Surrogate-model predictions

According to ML-hybrid DFT (HSE06), Si on In's site next to interstitial Be in bixbyite In2O3 (Ia-3) has a pairing energy (Si_In• + Be_i•• -> (Si_In-Be_i)•••, energy cost of separating the pair) of 0.13 eV.